MgTeZn4 [I4/mcm] by ML-r²SCAN => interband imaginary permittivity ε″ at 1.25 eV 42.1
Cs₃NaAu₃ [C2/m, #12], V_Na⁰ defect by ML-r²SCAN => vacancy-induced Δμ_tot 0.002 Bohr magnetons
BaZnTe2O7 [Pmmn], (012) surface, from the bulk band edges by ML-HSE => CBM depth below vacuum 3.32 eV
NbV₄O₂ [C2/m, #12] by ML-r²SCAN => ρ0λ along the best axis 10.9 ×10⁻¹⁶ Ω m²
Ba₄Ta₂O₉ (0001) on top of Ta (111) by ML-r²SCAN+rVV10 => smallest cross-interface atomic separation 2.06 angstrom
BaLiSiAgS₄ [P1̄, #2] by ML-r²SCAN shifted to the HSE06 gap => Δn at 589 nm 0.078
LuHg₂PS₁₀ [I4̄, #82] by ML-r²SCAN+rVV10 and r²SCAN => Fröhlich α (holes) 2.99
Ca2HfLa3Al4 [P-4m2] by ML-r²SCAN => CIELAB lightness L* 80.3